Every entry in this file is a machine-learned estimate of what the listed functional would return, not a calculated or measured result. Some random noise has been added.

The ML-estimated HSE06 result for the pair stabilization energy (energy saved by combining two neutral defects into a neutral complex) of cubic BN containing Sb on the N sublattice and an interstitial Na atom as nearest neighbours is 0.4 eV.
The neutral complex binding energy for the Mn interstitial and the H_i defect side by side in crystalline InGaZnO4, with Ga and Zn ordered in rows, according to ML-estimated HSE06, is 0.6 eV.
Within ML-estimated HSE06, the pairwise binding energy for a complex of substitutional P on the O site and Ni at a site normally held by Si at nearest-neighbour separation in ZrSiO4 (I41/amd) (remark: all defects neutral) comes to 3.4 eV.
The entry for bulk hexagonal BN containing the Cl interstitial and Zr at an interstitial site as nearest neighbours records the ML-estimated HSE06 binding energy (drop in energy from two distant neutral defects to one neutral pair) as about 4.4 eV.
System: a defect pair in wurtzite BeO with Se occupying one O site next to an interstitial Hf atom; functional: ML-estimated HSE06; binding energy (cost of moving the two defects far apart, all species neutral): about 0.68 eV.
Modelling a pair of adjacent defects in θ-Al2O3 comprising Mg at a site normally held by Al and the Ru-on-Al substitution with ML-estimated HSE06, one finds that the complex binding energy (sum of the two neutral formation energies minus that of the neutral pair) is 0.8 eV.
With ML-estimated HSE06, the association energy (energy released on pairing, with all species neutral) for the first-neighbour pair formed by Sc at a site normally held by Al and As at a site normally held by Al in θ-Al2O3 is 0.90 eV.
The ML-estimated HSE06 data give the defect binding energy (pair and separate parts all uncharged, positive means bound) for one Fe atom in an interstitial position next to the Y-on-Sc substitution in bixbyite Sc2O3 as 0.84 eV.
System: 3C-SiC containing an interstitial Ni atom and the Pt_i defect as nearest neighbours; functional: ML-estimated HSE06; binding energy (separated minus paired, all defects neutral): 2.1 eV.
At the ML-estimated HSE06 level, the defect-defect binding energy for one H atom adsorbed on the sheet and Pt on the Mo sublattice in adjacent positions in the monolayer MoSe2 lattice (remark: all defects neutral) is 1.93 eV.
Here the defect-defect binding energy for Mo at an interstitial site adjacent to the Hf interstitial in CdTe (F-43m) (remark: all defects neutral) is given by ML-estimated HSE06 as 2.5 eV.
Note that the ML-estimated HSE06 defect-defect binding energy for the centre in zinc-blende GaSb resulting from the capture of one Zr atom in an interstitial position by a single Sb vacancy (remark: all defects neutral) is 1.8 eV.
The short answer is that the ML-estimated HSE06 binding energy (drop in energy from two distant neutral defects to one neutral pair) for the product of an interstitial O atom falling into a vacancy left by a missing Si atom in orthorhombic Si2N2O is 4.60 eV.
Entry for interstitial Co and a single Si atom replacing W on neighbouring sites in WSe2 (P63/mmc) (remark: all defects neutral): ML-estimated HSE06 pair binding energy = 3.20 eV.
Result for the Zr-on-B substitution adjacent to the Cu interstitial in zinc-blende BAs, ML-estimated HSE06 level, neutral-pair binding energy: 1.9 eV.
Applied to a defect pair in Al2O3 (C2/m) with one Cr atom in place of a host Al atom next to the Al vacancy, ML-estimated HSE06 gives the neutral-pair binding energy (positive when the pair is more stable than its separate neutral parts) as 3.2 eV.
